ML estimates for possibly hypothetical materials (not first-principles results):

[ML-r2SCAN] amorphous Hf49La22Al18Y11 oxide (remark: a learned potential made the glass): low-frequency dielectric constant = 18.9
[ML-r2SCAN] TaB2 contact on Si(100), with segregated Bi: interfacial energy per unit area (γ_int) = 1.52 J/m2
[ML-r2SCAN] MgSnF6 (space group R-3, rhombohedral): electron band mass = 0.67 m_0
[ML-HSE06 + SOC] junction between In0.125Al0.875Sb and Cd0.125Mg0.875S0.25Te0.75, pseudomorphic on GaSb(001) (remark: this method failed a lab check): VBO (In0.125Al0.875Sb relative to Cd0.125Mg0.875S0.25Te0.75) = 1.22 eV
[ML-r²SCAN+rVV10] Ba2Li2Al15 (space group R-3m): estimated band gap = 0.00 eV
[ML-r2SCAN] ZrRhGa (space group Pnma, orthorhombic): resistivity ρ at 300 K = 65 micro-ohm cm
[ML-r2SCAN] Ba8Sr12Ga15Sn3GeIr5 (space group P-6m2, hexagonal): estimated band gap = 0.00 eV
[ML-r2SCAN] TiMn5CrCu5Ru4 (space group P-3, trigonal): estimated band gap = 0.00 eV
[ML-r²SCAN+U] Ca2MgZr2WC2O12 (space group P-1, triclinic), evaluated at temperature T = 300 K: isotope-pure lattice thermal conductivity (LTC) = 2.96 W m⁻¹ K⁻¹
[ML-r2SCAN] Na2Nb2MoS6 (space group R32), neutral S vacancy, S-rich: E_form = 3.70 eV
[ML-r²SCAN on a learned potential's paths] SrWO3 (space group Pnma, orthorhombic), O vacancy diffusion, path: the easiest: migration energy = 1.45 eV
[ML-r²SCAN+rVV10] Ni(100)/single-layer GeSe contact: work per unit area to rigidly separate the interface = 3.47 J/m2
[ML-RPBE] (001) V2FePt9 surface (space group P4/mmm, tetragonal): ΔE_N (RPBE) = 0.30 eV
[ML-r²SCAN and HSE06] GePtSe3 (space group I-4, tetragonal): static relative permittivity = 9.9
[ML-PBEsol] Sr5Hf3N8 (space group R-3m, rhombohedral): E_f = -1.19 eV atom⁻¹
[ML-r2SCAN] (21-31) Sr3Ga3Ge2TaO14 surface (space group P321, trigonal): surface energy per unit area = 1.20 J/m2